* Mg3Pt2Si4 in C2/m: ML-r2SCAN meta-GGA energy of formation -0.49 eV per atom
* SrCoIrP2 in I-4m2: ML-r2SCAN meta-GGA energy of formation -0.89 eV per atom